# Neural-network predictions for possibly hypothetical materials (not calculations)

crystal, symmetry, functional, result
Ca4OIn5, P4/mmm, ML-r²SCAN, unscreened Drude plasma energy 5.39 eV
Ni₃Yb₂Si₆, Cmmm, ML-r²SCAN, cohesive energy E_c 4.80 eV atom⁻¹